crystal & symmetry & case & theory & isotopically pure lattice thermal conductivity [W m-1 K-1] \\
\hline
barium yttrium oxide (BaY₂O₄) & Pnma, no. 62 & for T = 300 K & ML-DFT (r2SCAN) & 6 \\